Estimated by a model fitted to DFT

Calculations on Sr(001) on N-ended Ti3AlN(001) (antiperovskite structure) with ML-predicted r2SCAN+rVV10 (remark: this method has passed no lab check, and failed one on pairs that react) yield a work of interfacial separation per unit area of 1.11 J m⁻².

Calculations on palladium disulfide (001) [Pbca]/lithium fluoride (100) [Fm-3m] with ML-predicted r2SCAN+rVV10 yield an interface separation energy of 0.28 J m⁻².

With ML-predicted r2SCAN+rVV10, we obtain for iridium monosilicide (101) [Pnma]/aluminum antimonide (110) [F-43m] (remark: this method failed a lab check: work of separation) an interface separation energy of 1.73 J m⁻².

Calculations on Cmcm InI(111) on R-3m KPrTe2(10-14) with ML-predicted r2SCAN+rVV10 yield an interface separation energy of 0.36 J m⁻².

With ML-predicted r2SCAN+rVV10, we obtain for Hf3Al3C5(0001) [P63/mmc]/RbLaS2(0001) [R-3m] (remark: this method failed a lab check: work of separation) an interface separation energy of 0.28 J m⁻².

Calculations on a lanthanum(001) coating on lanthanum gallate (100) (orthorhombic perovskite type) with ML-predicted r2SCAN+rVV10 (remark: this method failed a lab check: a work of adhesion's change between two substrates) yield a work of interfacial separation per unit area of 2.16 J m⁻².

Calculations on CaAgP(0001) [P-62m]/platinum(II) sulfide (100) [P42/mmc] with ML-predicted r2SCAN+rVV10 yield an interface separation energy of 1.98 J m⁻².

With ML-predicted r2SCAN+rVV10, we obtain for zinc aluminate (100) [Fd-3m]/antimony selenide (100) [Pnma] an interface separation energy of 0.62 J m⁻².

With ML-predicted r2SCAN+rVV10, we obtain for Fm-3m Cu(100) on P21/m TiS3(101) (remark: this method failed a lab check: work of separation) an interface separation energy of 1.75 J m⁻².

With ML-predicted r2SCAN+rVV10, we obtain for VRh3(110) [Pm-3m]/gadolinium scandate (100) [Pnma] (remark: this method failed a lab check: work of separation) an interface separation energy of 2.8 J m⁻².

Calculations on Pnma Cr3C(011) on Pca21 HfO2(100) with ML-predicted r2SCAN+rVV10 (remark: this method failed a lab check: work of separation) yield an interface separation energy of 2.66 J m⁻².

With ML-predicted r2SCAN+rVV10, we obtain for TaRu(101) [P4/mmm]/RuAl2(111) [Fddd] (remark: this method failed a lab check: work of separation) an interface separation energy of 3.44 J m⁻².

Calculations on a titanium(0001) coating on N-terminated tantalum nitride (10−12) (tungsten carbide structure) with ML-predicted r2SCAN+rVV10 (remark: this method has passed no lab check, and failed one on pairs that react) yield a work of interfacial separation per unit area of 4.83 J m⁻².

With ML-predicted r2SCAN+rVV10, we obtain for Cmcm NiB(010) on Fm-3m PbS(100) (remark: this method failed a lab check: work of separation) an interface separation energy of 1.21 J m⁻².

Calculations on Pnma Ni2Si(101) on I-42m Cu2CdSnTe4(001) with ML-predicted r2SCAN+rVV10 (remark: this method failed a lab check: work of separation) yield an interface separation energy of 1.5 J m⁻².

With ML-predicted r2SCAN+rVV10, we obtain for a copper(001) coating on sodium oxide (110) (antifluorite type) (remark: this method failed a lab check: a work of adhesion's change between two substrates) a work of interfacial separation per unit area of 1.1 J m⁻².